ML estimates for known or invented materials (not calculations)

ML-HSE06 with spin-orbit coupling where it matters, averaged at 300 K, over all directions run on cubic ordered Ga0.25Al0.75P [P213] finished: direction-averaged hole mass from HSE06 = 0.7 m_0
ML-DFT-r2SCAN run on hexagonal MgZr4N3 [P63/mmc], neutral N vacancy (V(N)), N-rich finished: E_form = 3.7 eV